Q: What does ML-r2SCAN give for Ba<sub>2</sub>TiCu<sub>5</sub>Si<sub>2</sub> (P4/mbm, #127)?
A: The interband part of Im ε(ω) at a photon energy of 5 eV is 7.06.

Task: estimate the ML-r2SCAN result for Ti2CuN (Cmcm).
Answer: interband part of Im ε(ω) at a photon energy of 5 eV 8.6

Task: estimate the ML-r2SCAN result for Sc<sub>5</sub>PtZn<sub>4</sub> (P4/mmm, #123).
Answer: interband part of Im ε(ω) at a photon energy of 5 eV 9.2

Q: What does ML-r2SCAN give for SrNiPtGe2 (I-4m2)?
A: The interband part of Im ε(ω) at a photon energy of 5 eV is 6.53.